The ML-estimated thermal conductivity of Si3N3.71S0.209O0.011 has a value of 34 W/(m K).
The ML-estimated thermal conductivity of Cs6Al2CrSb5 is 0.189 W m⁻¹ K⁻¹ at ambient temperature.
The reference value for the ML-estimated thermal conductivity κ of Rb8In4Ge3Pb2O20 is 0.010 W/(cm K).
Datasheet — Ca2NiP5
ML-estimated thermal conductivity λ ........ 7.8 W/(m K)